Properties predicted by machine learning for possibly hypothetical materials (not first-principles results)

| Compound | Functional | Remark | Predicted Tauc band gap [eV] |
|---|---|---|---|
| glassy Nb24.3Hf5O70.7 | ML-r2SCAN with HSE06's shift | a learned potential made the glass; this method failed a lab check | 4.20 |